Values estimated by a neural network for possibly hypothetical materials (not first-principles results).

[ML-HSE06 + spin-orbit coupling] In0.125Al0.875As0.0625P0.9375–gallium phosphide heterointerface, coherently strained to (001)-oriented GaP (remark: this method failed a lab check): hole barrier from the first layer into the second = -0.4 eV
[ML-HSE06 + spin-orbit coupling] Zn0.5625Cd0.4375Se–aluminum antimonide heterointerface, coherently strained to (110)-oriented GaSb (remark: this method failed a lab check): hole barrier from the first layer into the second = -1.1 eV
[ML-HSE06 + spin-orbit coupling] AlAs0.875P0.125–AlP0.75Sb0.25 heterointerface, coherently strained to (110)-oriented GaAs0.25P0.75 (remark: this method failed a lab check): hole barrier from the first layer into the second = -0.3 eV
[ML-HSE06 + spin-orbit coupling] InAs0.4375P0.5625–GaP0.875Sb0.125 heterointerface, coherently strained to (001)-oriented In0.25Al0.75As (remark: this method failed a lab check): hole barrier from the first layer into the second = -0.1 eV
[ML-HSE06 + spin-orbit coupling] In0.3125Ga0.6875As0.3125Sb0.6875–In0.5625Al0.4375As0.5625Sb0.4375 heterointerface, coherently strained to (001)-oriented GaSb (remark: this method failed a lab check): hole barrier from the first layer into the second = 0.4 eV
[ML-HSE06 + spin-orbit coupling] GaAs0.1875Sb0.8125–In0.25Ga0.75P heterointerface, coherently strained to (110)-oriented GaAs (remark: this method failed a lab check): hole barrier from the first layer into the second = 1.4 eV
[ML-HSE06 + spin-orbit coupling] In0.9375Ga0.0625P–Zn0.875Mg0.125Se heterointerface, coherently strained to (001)-oriented InAs (remark: this method failed a lab check): hole barrier from the first layer into the second = 0.4 eV
[ML-HSE06 + spin-orbit coupling] Al0.6875Ga0.3125As0.875P0.125–Al0.625Ga0.375As0.5625P0.4375 heterointerface, coherently strained to (001)-oriented In0.125Al0.875As (remark: this method failed a lab check): hole barrier from the first layer into the second = 0.0 eV
[ML-HSE06 + spin-orbit coupling] InAs0.75P0.25/InAs0.75Sb0.25 on GaSb(001) (remark: this method failed a lab check): hole barrier from the first layer into the second = -0.3 eV
[ML-HSE06 + spin-orbit coupling] Zn0.5Cd0.5S–In0.3125Al0.6875P0.875Sb0.125 heterointerface, coherently strained to (110)-oriented GaAs0.875P0.125 (remark: this method failed a lab check): hole barrier from the first layer into the second = -1.3 eV
[ML-HSE06 + spin-orbit coupling] Zn0.9375Cd0.0625Te/In0.8125Al0.1875As0.5625Sb0.4375 on GaSb(110) (remark: this method failed a lab check): hole barrier from the first layer into the second = -0.5 eV
[ML-HSE06 + spin-orbit coupling] Al0.4375Ga0.5625As0.4375Sb0.5625/In0.0625Al0.5Ga0.4375As0.375Sb0.625 on Al0.0625Ga0.9375As(001) (remark: this method failed a lab check): hole barrier from the first layer into the second = -0.1 eV
[ML-HSE06 + spin-orbit coupling] In0.25Al0.4375Ga0.3125N–Al0.1875Ga0.8125N heterointerface, coherently strained to (0001)-oriented Al0.1875Ga0.8125N (remark: this method failed a lab check): hole barrier from the first layer into the second = 0.2 eV
[ML-HSE06 + spin-orbit coupling] In0.5Ga0.5As–Al0.125Ga0.875As0.375Sb0.625 heterointerface, coherently strained to (001)-oriented InP (remark: this method failed a lab check): hole barrier from the first layer into the second = -0.5 eV
[ML-HSE06 + spin-orbit coupling] Al0.9375Ga0.0625As–InAs0.0625P0.9375 heterointerface, coherently strained to (001)-oriented GaAs0.6875Sb0.3125 (remark: this method failed a lab check): hole barrier from the first layer into the second = -0.1 eV
[ML-HSE06 + spin-orbit coupling] CdSe0.75Te0.25–MgSe0.3125Te0.6875 heterointerface, coherently strained to (110)-oriented CdTe (remark: this method failed a lab check): hole barrier from the first layer into the second = 0.3 eV
[ML-HSE06 + spin-orbit coupling] indium phosphide–In0.5Al0.5Sb0.9375P0.0625 heterointerface, coherently strained to (001)-oriented InP (remark: this method failed a lab check): hole barrier from the first layer into the second = -1.1 eV
[ML-HSE06 + spin-orbit coupling] Al0.5625Ga0.4375As0.9375P0.0625–In0.25Ga0.75P heterointerface, coherently strained to (001)-oriented GaAs (remark: this method failed a lab check): hole barrier from the first layer into the second = 0.0 eV
[ML-HSE06 + spin-orbit coupling] gallium antimonide–Al0.3125Ga0.6875N heterointerface, coherently strained to (0001)-oriented In0.3125Ga0.6875N (remark: this method failed a lab check): hole barrier from the first layer into the second = 1.9 eV
[ML-HSE06 + spin-orbit coupling] Hg0.6875Mg0.3125S–In0.3125Al0.6875As0.25Sb0.75 heterointerface, coherently strained to (001)-oriented GaSb (remark: this method failed a lab check): hole barrier from the first layer into the second = -1.0 eV
[ML-HSE06 + spin-orbit coupling] Al0.375Ga0.625As0.4375P0.5625–In0.4375Ga0.5625P heterointerface, coherently strained to (001)-oriented GaAs (remark: this method failed a lab check): hole barrier from the first layer into the second = 0.1 eV
[ML-HSE06 + spin-orbit coupling] Al0.0625Ga0.9375As0.1875Sb0.8125–In0.375Ga0.625As heterointerface, coherently strained to (001)-oriented InP (remark: this method failed a lab check): hole barrier from the first layer into the second = 0.6 eV
[ML-HSE06 + spin-orbit coupling] GaAs0.125P0.875–Al0.625Ga0.375As0.75Sb0.25 heterointerface, coherently strained to (001)-oriented GaAs (remark: this method failed a lab check): hole barrier from the first layer into the second = -0.3 eV
[ML-HSE06 + spin-orbit coupling] gallium antimonide–GaAs0.5Sb0.5 heterointerface, coherently strained to (001)-oriented GaAs (remark: this method failed a lab check): hole barrier from the first layer into the second = 0.5 eV